Approximate values: calculated results with some random noise added.

Approximate HSE06 with spin–orbit coupling predicts the valence-band offset (ZnSe0.875Te0.125 minus Al0.4375Ga0.5625As) for the ZnTe0.125Se0.875/Ga0.5625Al0.4375As heterojunction grown on Al0.875Ga0.125As(110) to be -0.6 eV.
Note that the approximate dielectric-dependent hybrid with spin–orbit coupling valence-band offset (β-Al1.5Ga0.5O3 minus β-Al1.25In0.25Ga0.5O3) for the β-Ga0.5Al1.5O3/β-Al1.25In0.25Ga0.5O3 heterojunction grown on β-Al1.25In0.25Ga0.5O3(001) (remark: this method failed a lab check: barrier for holes) is about -0.24 eV.
Q: What is the approximate HSE06 with spin–orbit coupling valence-band offset (ZnS0.875Te0.125 minus Hg0.125Zn0.875S) for the ZnTe0.125S0.875/Zn0.875Hg0.125S heterojunction grown on ZnS0.875Te0.125(001)? A: about 0.3 eV.
The approximate HSE06 with spin–orbit coupling valence-band offset (GaSb minus Hg0.3125Cd0.6875Se) for the GaSb/Cd0.6875Hg0.3125Se heterojunction grown on GaSb(110) is about 0.94 eV.
For reference, the approximate dielectric-dependent hybrid with spin–orbit coupling valence-band offset (β-Al0.75Ga1.25O3 minus β-Ga2O3) for the β-Ga1.25Al0.75O3/β-Ga2O3 heterojunction grown on β-Al0.5Ga1.5O3(−201) (remark: this method failed a lab check: barrier for holes) is about 0.1 eV.
The entry for the Al0.1875Ga0.8125As0.375Sb0.625/In0.625Al0.375As0.875Sb0.125 heterojunction grown on InP(110) records the approximate HSE06 with spin–orbit coupling valence-band offset (Al0.1875Ga0.8125As0.375Sb0.625 minus In0.625Al0.375As0.875Sb0.125) as 0.63 eV.
In approximate HSE06 with spin–orbit coupling, the valence-band offset (In0.5Ga0.5As0.75P0.25 minus InAs0.0625P0.9375) associated with In0.5Ga0.5As0.75P0.25/InAs0.0625P0.9375 on InP(110) is about 0.38 eV.
For the InAs/Al0.375Ga0.625As0.125Sb0.875 heterojunction grown on GaSb(001), the valence-band offset (InAs minus Al0.375Ga0.625As0.125Sb0.875) at the approximate HSE06 with spin–orbit coupling level of theory is -0.51 eV.
Within approximate HSE06 with spin–orbit coupling, the valence-band offset (Cd0.0625Mg0.9375Te minus Cd0.1875Mg0.8125Se0.1875Te0.8125) for the Mg0.9375Cd0.0625Te/Cd0.1875Mg0.8125Se0.1875Te0.8125 heterojunction grown on Cd0.0625Mg0.9375Te(001) comes to 0.2 eV.
In the case of the PbTi0.75Hf0.25O3/Pb0.5Ba0.5SnO3 heterojunction grown on KTaO3(001), the valence-band offset (PbHf0.25Ti0.75O3 minus Ba0.5Pb0.5SnO3) from approximate dielectric-dependent hybrid with spin–orbit coupling is 0.7 eV.
The valence-band offset (CdSe minus Zn0.25Cd0.75Se) that approximate HSE06 with spin–orbit coupling assigns to CdSe/Zn0.25Cd0.75Se on GaSb(001) is about 0.25 eV.
This section concerns the Ga0.875Al0.125As/Ga0.5In0.5P heterojunction grown on GaAs(001), whose valence-band offset (Al0.125Ga0.875As minus In0.5Ga0.5P) in approximate HSE06 with spin–orbit coupling is 0.38 eV.
